Estimates, from a fitted model

Columns: ML-estimated energy of formation [eV/at.]; ML-estimated fusion temperature [kelvin]; ML-estimated thermal conductivity [W/(m K)]; ML-estimated atomic volume [Å³]; ML-estimated Vickers hardness H_V [gigapascals]
Al3P4Ir5: -0.74 1764 8.8 14.1 9.9
BaTb2Se4: -2.23 1838 1.30 28 2.48
SeZn3: -0.33 900 11.0 19.4 1.52
Sn3Lu5: -0.75 2146 4.63 26 3.63
PdCuCs2O4 [P2/m]: -1.10 1131 2.03 21 2.85
In6MoO12: -1.89 1695 2.63 12.2 7.0
NdK3O3: -2.27 1341 1.74 20 2.01
HgRb4Cl6: -1.85 734 0.53 32 0.422